Within ML-r2SCAN, quasi-harmonic to first order, Mg2Co3Se5 [P6_3/mmc, No. 194] is found to have an αV/3 at 300 K (r2SCAN) of 15.8 ppm/°C.
Within ML-r²SCAN, Ir2CuZn3 [Cmmm, No. 65] is found to have a Drude plasma frequency of 5.17 eV.